Surrogate-model predictions

crystal & space group & system & functional & remark & result \\
\hline
sapphire (Al₂O₃) & - & V_Al–Be_Al complex & ML-predicted DFT-HSE06 & shallow levels aren't counted & transition level above valence band (+2/+1) 0.7 eV \\
cuprite Cu2O & - & complex of a C-for-O substitution and a B-for-Cu substitution & surrogate DFT-HSE06 & - & binding energy (positive if they attract) (Fermi level at mid-gap) 2.33 eV \\
CuAu-I ordered In₀.₅Ga₀.₅As & #115 & La_In–C_As complex, an ordered alloy & ML-predicted DFT-HSE06 & - & binding energy (positive if they attract) (between neutral defects) 0.26 eV \\
monoclinic HfO2 & P21/c & Al on Hf's site next to interstitial N & surrogate DFT-HSE06 & - & binding energy (positive if they attract) (Al_Hf(-1) + N_i(+3) → Al_Hf–N_i(+2)) 2.76 eV \\
hexagonal BN & #194 & interstitial Co (Coᵢ) diffusion, net charge 0 & ML-estimated DFT-HSE06 & - & migration barrier 0.09 eV \\
ordered Hf₀.₅Zr₀.₅O₂ & #7 & Zn_Hf–Ba_Zr complex, an ordered alloy & estimated DFT-HSE06 & - & binding energy (positive if they attract) (Ba_Zr(-2) + Zn_Hf(-2) → Ba_Zr–Zn_Hf(-4)) -0.1 eV \\
zinc-blende ZnTe & - & Cᵢ–Sn_Zn complex & ML-predicted DFT-HSE06 & - & binding energy (positive if they attract) (Sn_Zn(+2) + C_i(0) → Sn_Zn–C_i(+2)) 0.41 eV \\
2H-AlN & - & Oᵢ–Na_Al complex & ML-estimated DFT-HSE06 & - & binding energy (positive if they attract) (Fermi level at mid-gap) 0.78 eV \\
zinc-blende GaSb & #216 & V_Ga-mediated B_Ga diffusion, doubly negative & ML-DFT-r2SCAN & - & migration barrier 2.06 eV \\
ZrO2 & P21/c & Sb migration by the vacancy mechanism, monoclinic, on Zr's site, paired with a vacancy of Zr, charge -3 & ML-predicted DFT-r2SCAN & - & migration barrier 2.74 eV \\
orthorhombic YF₃ & #62 & interstitial Co (Coᵢ) diffusion, net charge 0 & estimated DFT-r2SCAN & - & migration barrier 0.69 eV \\
zinc-blende InP & F-43m & La on In's site next to Mn on In's site & surrogate DFT-HSE06 & shallow levels aren't counted & transition level above valence band (0/-1) 0.55 eV \\
diamond cubic Si & Fd-3m & Al on Si's site next to Zn on Si's site & surrogate DFT-HSE06 & - & binding energy (positive if they attract) (Al_Si(-1) + Zn_Si(0) → Al_Si–Zn_Si(-1)) 0.89 eV \\
zinc-blende Si₀.₅Ge₀.₅ & - & Mnᵢ–O_Ge complex, an ordered alloy & ML-DFT-HSE06 & - & binding energy (positive if they attract) (O_Ge(0) + Mn_i(+1) → O_Ge–Mn_i(+1)) 1.69 eV \\
InGaZnO₄ & #10 & S_O–Na_In complex, an ordered alloy & ML-predicted DFT-HSE06 & shallow levels aren't counted & transition level above valence band (+2/0) 1.51 eV \\
wurtzite BeO & P63mc & Nb on Be's site next to Zr on Be's site & ML-predicted DFT-HSE06 & - & binding energy (positive if they attract) (between neutral defects) 2.01 eV \\